Approximate values from a learned model for possibly hypothetical materials (not first-principles results)

C<sub>3</sub>H<sub>5</sub>N<sub>3</sub>S (P2<sub>1</sub>/c, No. 14), 300 K
functional: ML-DFT-r2SCAN
isotope-pure lattice thermal conductivity (LTC): 1.60 W/(m K)

K<sub>7</sub>RbAl<sub>8</sub>Te<sub>8</sub>Se<sub>8</sub> (Pc, No. 7)
functional: ML-r²SCAN+rVV10
isotopically pure average lattice thermal conductivity at 300 K (r2SCAN, BTE): 0.319 W/(m K)